# Properties predicted by machine learning

| compound | symmetry | theory | result |
|---|---|---|---|
| K2MgSi4O10 | C2/c | ML-r²SCAN+SOC | r2SCAN Eg w/ SOC 5.54 eV |
| Co2 Mg1 Nb2 | No. 127 | ML-r2SCAN meta-GGA | imaginary part of the dielectric constant due to interband transitions at 3 eV 22.5 |